compound & symmetry & theory & remark & result \\
\hline
melt-quenched amorphous tin niobium oxide (Nb/(Sn+Nb) = 0.38) & - & ML-r2SCAN+rVV10 & a learned potential made the glass & formation energy -2.18 eV/atom \\
melt-quenched amorphous Se-Ge-As (25 at.% Ge and 11 at.% As, balance Se) & - & ML-r2SCAN with HSE06's shift & a learned potential made the glass; this method failed a lab check & predicted Tauc gap 1.63 eV \\
C$_{10}$H$_{17}$I$_{2}$N$_{3}$ & P2$_{1}$, #4 & ML-r2SCAN+rVV10 & - & energy of formation -0.13 eV per atom \\
TaAu$_{4}$ & I4/mmm, #139 & ML-r2SCAN & - & bulk modulus 170 GPa \\
Mg$_{5}$SiNi$_{4}$Pd$_{3}$ (100) surface & F$\bar{4}$3m, #216 & ML-r2SCAN & - & adsorption energy of N by r2SCAN -0.47 eV \\
InCl (211) surface & P4/nmm, #129 & ML-r2SCAN+rVV10 & - & surface energy 0.23 J/m² \\
melt-quenched amorphous Se-As-In-Fe (34 at.% As, 8 at.% In and 7 at.% Fe, balance Se) & - & ML-r2SCAN+rVV10 & a learned potential made the glass & density 4.76 g/cm³ \\
amorphous La46Sc23Pt16Ga15 oxide & - & ML-r2SCAN & a learned potential made the glass & static dielectric constant 20.5 \\
Ta$_{12}$N$_{3}$O & Amm2, #38 & ML-r2SCAN & - & energy of formation -0.81 eV per atom \\
interface between FeGe and InAs(001) & - & ML-r2SCAN & - & interface energy 1.43 J/m² \\
CoAl(110) on top of CaWO$_{4}$(112) & - & ML-r2SCAN+rVV10 with HSE06 band edges & - & electron barrier 1.25 eV \\
Pm-3m MgAg(111) on Pm-3m SrTiO3(110) & - & ML-r2SCAN+rVV10 & this method failed a lab check & work of separation 1.30 J/m² \\